Estimates for ideal, clean interfaces

Compound	Theory	Work of separation per unit area [J m-2]
BaPbO3(110) (Imma) on top of RbDyO2(0001) (R-3m)	ML-estimated r2SCAN+rVV10	0.8
Na(100) (Im-3m) on top of Pd(111) (Fm-3m)	ML-estimated r2SCAN+rVV10	1.9